Estimates, from a fitted model

For each compound: ML-estimated volume per atom [Å³]; ML-estimated formation enthalpy [eV atom⁻¹]; ML-estimated linear thermal expansion coefficient [10⁻⁶/K]; ML-estimated bulk modulus [GPa]
TiC0.21P0.79, 14.1 -1.27 10 160
Ba1 Ni1 O8 V2 Zn1, 12.7 -2.38 11 75
Br1 H4 N1 Si1, 14.0 -0.44 27 11
FeMoB2C3Ge2H7, 10.2 -0.12 15 44
SiRhCl7O8, 19.4 -0.69 25 16
Cu1 F1 Na1 O3 Sn1, 12.4 -1.82 12 90
Rb7O (P-6m2), 70 -0.39 56 3.9
orthorhombic As1 Pb1 Rb1 S4 (Pnma, no. 62), 28 -0.57 25 18